Properties predicted by machine learning for real and hypothetical materials.

Calculations on the interchange of one Ga atom and one Si atom in Ga$_{3}$MnSc$_{3}$Si$_{2}$ [P$\bar{6}$2m, hexagonal] (charge: 0) with ML-r2SCAN yield a formation energy of a close antisite pair of 0.36 eV.
Calculations on the interchange of one Eu atom and one W atom in EuFO$_{4}$W [P2$_{1}$/c, monoclinic] (charge: 0) with ML-r2SCAN yield a formation energy of a close antisite pair of 4.82 eV.
Calculations on the interchange of one Al atom and one Y atom in Al$_{7}$N$_{8}$Y [Cm, monoclinic] (charge: 0) with ML-r2SCAN yield a formation energy of a close antisite pair of -1.14 eV.
Calculations on the interchange of one Mn atom and one Fe atom in FeLu$_{2}$MnO$_{6}$ [P2$_{1}$/c, monoclinic] (charge: 0) with ML-r2SCAN yield a formation energy of a close antisite pair of 0.21 eV.
With ML-r2SCAN, we obtain for Mg and Ni on each other's sites in Mg3Ni20B6 [Fm-3m] (charge: 0) a formation energy of a close antisite pair of 0.86 eV.
Calculations on Au and Al on each other's sites in LaAuAl [Pnma] (charge: 0) with ML-r2SCAN yield a formation energy of a close antisite pair of 0.25 eV.
Calculations on the interchange of one O atom and one Se atom in Dy$_{2}$O$_{2}$Se [P$\bar{3}$m1, trigonal] (charge: 0) with ML-r2SCAN yield a formation energy of a close antisite pair of 3.94 eV.
Calculations on Mg and Sn on each other's sites in Y3Mg4Sn4 [Immm] (charge: 0) with ML-r2SCAN yield a formation energy of a close antisite pair of 1.46 eV.
Calculations on Ca and Si on each other's sites in Ca2SiO4 [I4/mmm] (charge: 0) with ML-r2SCAN yield a formation energy of a close antisite pair of 6.45 eV.
With ML-r2SCAN, we obtain for the interchange of one Cu atom and one Ni atom in CuNiTi [Cmcm, orthorhombic] (charge: 0) a formation energy of a close antisite pair of 0.27 eV.
With ML-r2SCAN, we obtain for Hg and Mn on each other's sites in HgMnO3 [R-3c] (charge: 0) a formation energy of a close antisite pair of 3.17 eV.
With ML-r2SCAN, we obtain for Zr and V on each other's sites in YZr2VO8 [I-4] (charge: 0) a formation energy of a close antisite pair of 2.29 eV.